## C₁₄H₁₂N₂O₄ClZn (P-1)
ML-r2SCAN+rVV10 shifted to the HSE06 gap results
index of refraction n for 589 nm light: 1.81